Calculated results with some random noise added

approximate HSE06 predicts that the Sr_Hf-Zr_Hf pair in monoclinic HfO2 has a binding energy associated with Sr_Hf(-1) + Zr_Hf(0) → Sr_Hf–Zr_Hf(-1) of 0.07 eV.
approximate HSE06 gives the first-neighbour pair formed by F substituting for C and one P atom in place of a host C atom in 4H-SiC a position of the +2/+1 level above the VBM of 2.74 eV.